These calculated values have been blurred a little, so none is exact

Task: estimate the approximate HSE06 result for the Sn$_\text{Hf}$–Zr$_\text{Hf}$ complex in monoclinic hafnium oxide.
Answer: association energy (positive if bound) for Sn$_\text{Hf}^{2-}$ + Zr$_\text{Hf}^{0}$ ⇌ (Sn$_\text{Hf}$–Zr$_\text{Hf}$)$^{2-}$ -0.3 eV

Task: estimate the approximate HSE06 result for Li on Mg's site next to a vacancy of Mg in MgO (Fm-3m) (remark: the host may rearrange around Li_Mg–v_Mg(+1)).
Answer: association energy (positive if bound) for Li$_\text{Mg}^{0}$ + V$_\text{Mg}^{1+}$ ⇌ (Li$_\text{Mg}$–V$_\text{Mg}$)$^{1+}$ 1.67 eV

Q: What does approximate HSE06 give for the O$_\text{N}$–Si$_\text{Al}$ complex in wurtzite aluminum nitride (remark: at or just beyond a band edge in HSE06)?
A: The (1-/2-) charge transition level below the CBM is 0.06 eV.

Q: What does approximate r2SCAN give for silicon diffusing interstitially in ordered crystalline IGZO (P2/m) (net charge +4) (remark: In r2SCAN a form with the displaced host atom further from the guest, or the host further rearranged, lies up to 0.4 eV below the lowest compact form)?
A: The migration energy barrier along the [0 1 0] direction is 1.67 eV.

Task: estimate the approximate HSE06 result for the Ge$_\text{Si}$–H$_\text{i}$ complex in β-silicon nitride (remark: some electrons of Ge_Si–H_i(-3) may be the host's own).
Answer: association energy (positive if bound) for Ge$_\text{Si}^{2-}$ + H$_\text{i}^{1-}$ ⇌ (Ge$_\text{Si}$–H$_\text{i}$)$^{3-}$ -0.91 eV

Q: What does approximate HSE06 give for the In$_\text{Sn}$–N$_\text{O}$ complex in α-tin monoxide?
A: The association energy (positive if bound) for neutral pair from neutral constituents is 0.55 eV.

Task: estimate the approximate r2SCAN result for Co migration by the interstitial mechanism in WS2 (P63/mmc) (bulk 2H, charge +1, unpaired electrons: 2).
Answer: migration energy in the (0 0 1) plane 0.35 eV

Task: estimate the approximate r2SCAN result for arsenic-vacancy-assisted migration of arsenic-site sulfur in ordered zinc-blende InGaAs$_2$ (P-4m2) (doubly positive) (remark: The search reached its limit of time before it had tried every likely hop, so a lower path is likelier than usual; The guest and the vacancy have formal charges of one sign, so they may repel, and be kept together only by the definition).
Answer: migration energy barrier along the [0 1 0] direction 2.11 eV

Task: estimate the approximate HSE06 result for the N$_\text{O}$–P$_\text{Si}$ complex in zircon-type ZrSiO$_4$.
Answer: (0/2-) charge transition level below the CBM 0.33 eV

Q: What does approximate HSE06 give for the O$_\text{i}$ defect in bixbyite indium oxide?
A: The (1+/0) charge transition level above the VBM is 1.48 eV.

Q: What does approximate HSE06 give for the V$_\text{Cd}$–V$_\text{Te}$ complex in zinc-blende cadmium telluride?
A: The association energy (positive if bound) for V$_\text{Cd}^{0}$ + V$_\text{Te}^{2+}$ ⇌ (V$_\text{Cd}$–V$_\text{Te}$)$^{2+}$ is 0.83 eV.

Q: What does approximate HSE06 give for the Na$_\text{Cu}$–H$_\text{i}$ complex in cuprite cuprous oxide (remark: Na_Cu–H_i(-1) is lower with its parts further apart; the host may rearrange around H_i(-1))?
A: The association energy (positive if bound) for Fermi level at the conduction band minimum is -0.1 eV.

Task: estimate the approximate HSE06 result for F on O's site next to Sn on Ga's site in beta-Ga2O3 (C2/m).
Answer: (2+/0) charge transition level above the VBM 3.79 eV

Q: What does approximate HSE06 give for interstitial H next to interstitial H in cubic Y2O3 (Ia-3)?
A: The (0/2-) charge transition level above the VBM is 3.74 eV.

Task: estimate the approximate HSE06 result for the As$_\text{N}$–In$_\text{Ga}$ complex in wurtzite gallium nitride.
Answer: association energy (positive if bound) for neutral pair from neutral constituents -0.3 eV

Q: What does approximate HSE06 give for the Mg$_\text{Si}$–Sn$_\text{Si}$ complex in α-quartz silica?
A: The (1-/2-) charge transition level below the CBM is 4.74 eV.

Task: estimate the approximate HSE06 result for S migration by the interstitial mechanism in SiC (F-43m) (3C, charge 0) (remark: r2SCAN's barrier changed by +0.32 eV from the smaller supercell to the larger, so it may not be converged in the cell's size).
Answer: migration barrier in all three dimensions 1.55 eV

Task: estimate the approximate HSE06 result for the F$_\text{O}$–Ga$_\text{Sn}$ complex in rutile tin dioxide.
Answer: association energy (positive if bound) for Fermi level at the conduction band minimum 0.89 eV

Q: What does approximate r2SCAN give for Li migration by the interstitial mechanism in SrTiO3 (I4/mcm) (tetragonal, charge +1)?
A: The migration barrier in all three dimensions is 1.06 eV.

Task: estimate the approximate HSE06 result for the Sb$_\text{Ge}$–H$_\text{i}$ complex in rutile germanium dioxide (P4$_2$/mnm).
Answer: association energy (positive if bound) for Sb$_\text{Ge}^{1+}$ + H$_\text{i}^{1+}$ ⇌ (Sb$_\text{Ge}$–H$_\text{i}$)$^{2+}$ -0.48 eV

Q: What does approximate HSE06 give for Cd on In's site next to Se on P's site in zinc-blende InP (F-43m)?
A: The association energy (positive if bound) for neutral pair from neutral constituents is 1.61 eV.

Task: estimate the approximate HSE06 result for the N$_\text{P}$–H$_\text{i}$ complex in 3C-gallium phosphide.
Answer: association energy (positive if bound) for Fermi level in the middle of the gap 0.9 eV

Q: What does approximate HSE06 give for the C$_\text{B}$ defect in h-boron nitride (P6$_3$/mmc)?
A: The (1+/0) charge transition level above the VBM is 3.77 eV.

Task: estimate the approximate HSE06 result for the C$_\text{Al}$–V$_\text{O}$ complex in α-alumina (remark: C_Al–v_O can rearrange into a lower defect).
Answer: association energy (positive if bound) for C$_\text{Al}^{1+}$ + V$_\text{O}^{0}$ ⇌ (C$_\text{Al}$–V$_\text{O}$)$^{1+}$ 1.96 eV